NaBa4Al2B8O18Cl3 (P42nm) by ML-r²SCAN0 → ε_s 7
hexagonal Ca3ZnSb2O9 (10-10) surface (P6_3/mmc, #194) by ML-r²SCAN → VBM depth below vacuum 5.7 eV
amorphous TaCoAlSi (atomic ratio Ta:Co:Al:Si = 53:31:8:8) by ML-r²SCAN (remark: a learned potential made the glass; the modulus is about 15% above a fully relaxed glass's) → elastic modulus (E) 166 GPa
rhombohedral ScRhF6 (R-3, #148), oxygen replacing fluorine (O(F)) by ML-r²SCAN with HSE06 band edges (remark: further charges may be stable) → trap level E_t − E_v (0/1+) 1.0 eV
monoclinic LuHCl2 (P2_1/m, #11) by ML-HSE → predicted band gap 5.3 eV
monoclinic Sr2TeSe (P2/c, #13) by ML-r²SCAN+rVV10 (remark: without LO-TO splitting) → maximum zone-center phonon frequency (no LO-TO splitting) 157 1/cm
Td-MoTe2/ML ZrSe2 contact by ML-r²SCAN+rVV10 with HSE06 band edges (remark: this method failed a lab check) → n-type Schottky barrier height 0.2 eV
Mo2B on AlGaAs2(001) by ML-r²SCAN → γ_int 1.7 J/m²
amorphous Hf–Zr–Ge–O (21 at.% Hf, 10.7 at.% Zr, 1.7 at.% Ge and 66.7 at.% O) by ML-r²SCAN with HSE06's shift (remark: a learned potential made the glass; this method failed a lab check) → predicted optical band gap (Tauc) 5.2 eV
La0.5Bi0.5ScO3/PbSnO3 on KNbO3(001) by an ML model of a dielectric-dependent hybrid with spin–orbit coupling (remark: this method failed a lab check) → CBO (PbSnO3 relative to La0.5Bi0.5ScO3) -1.0 eV
amorphous Zr39Y24Si22Sc15 oxide by ML-r²SCAN (remark: a learned potential made the glass) → DC dielectric constant 17
monoclinic MnRhAs2 (P2_1/m, #11) by ML-r²SCAN → bulk modulus B 102 GPa
K4PbSnGe2 (I-4) by ML-r²SCAN+rVV10 → predicted band gap 1.0 eV
thortveitite-structured Y2Si2O7(110) with a Fe(110) overlayer by ML-r²SCAN+rVV10 with HSE06 band edges → n-type Schottky barrier height 2.2 eV
hexagonal Gd2MoO5 (10-10) surface (P6_3/mmc, #194), from the bulk band edges by ML-HSE → VBM depth below vacuum 4.6 eV
amorphous WSiB (atomic ratio W:Si:B = 82:6:12) by ML-r²SCAN (remark: a learned potential made the glass; the modulus is about 15% above a fully relaxed glass's) → elastic modulus (E) 243 GPa
KNbO3–Ba0.5Sr0.5Zr0.25Sn0.75O3 heterointerface (substrate: SrSnO3(001)) by an ML model of a dielectric-dependent hybrid with spin–orbit coupling (remark: this method failed a lab check) → VBO (KNbO3 relative to Ba0.5Sr0.5Zr0.25Sn0.75O3) 0.7 eV
ZrRu2 on In2AsP(110) by ML-r²SCAN with HSE06 band edges (remark: this method failed a lab check) → n-type Schottky barrier height -0.1 eV
SrTiO3(100) covered by CsPbF3(100) by ML-r²SCAN+rVV10 (remark: this method failed a lab check) → ideal work of separation 1.3 J/m²
amorphous GaTeS (atomic ratio Ga:Te:S = 10:38:52) by ML-r²SCAN+D3 (remark: a learned potential made the glass) → predicted band gap E_g excluding band-tail states 1.1 eV
monoclinic CdGa15As15Se (Cm, #8) by ML-r²SCAN → enthalpy of formation -0.4 eV per atom
rhombohedral MgGe(BO3)2 (R-3, #148) by ML-r²SCAN (remark: without LO-TO splitting) → maximum zone-center phonon frequency (no LO-TO splitting) 1261 1/cm
cubic CdZn3Se4 (P-43m, #215), lithium replacing cadmium (Li(Cd)) by ML-r²SCAN with HSE06 band edges (remark: further charges may be stable) → acceptor ionization energy (1−/0) 0.1 eV
Pd2Cu2Ag3 (Pnma) by ML-r²SCAN → plasma energy 6.0 eV
InGaAs (81.25% In)–In0.4375Al0.5625As0.1875P0.8125 heterointerface (substrate: InP(001)) by ML-HSE06 with spin–orbit coupling (remark: this method failed a lab check) → CBO (In0.4375Al0.5625As0.1875P0.8125 relative to In0.8125Ga0.1875As) 0.8 eV
AlGaAs2 covered by a-N0.6Si0.4O2.3 by ML-r²SCAN with hybrid band edges (remark: a learned potential made the glass; this method failed a lab check) → CBO (N0.6Si0.4O2.3 relative to AlGaAs2) 1.5 eV
amorphous FeWB (atomic ratio Fe:W:B = 66:11:23) by ML-r²SCAN (remark: a learned potential made the glass) → gravimetric density 9.2 g cm⁻³
trigonal Ir2Te3 (P-31m, #162) by ML-r²SCAN+rVV10 → enthalpy of formation -0.2 eV per atom
RuO2 on BAs(110) by ML-r²SCAN with HSE06 band edges (remark: this method failed a lab check) → n-type Schottky barrier height 1.5 eV
triclinic HfZrO4(001) [baddeleyite (001)]/ZnSiO3(110) heterojunction by ML-r²SCAN+rVV10 with HSE06 band edges → VBO (HfZrO4 relative to ZnSiO3) 0.4 eV
Zr3AlC (Cmcm) by ML-r²SCAN → bulk modulus B 134 GPa
tetragonal NaBaBe3As3 (100) surface (P4/nmm, #129), from the bulk band edges by ML-r²SCAN+rVV10 → VBM depth below vacuum 3.9 eV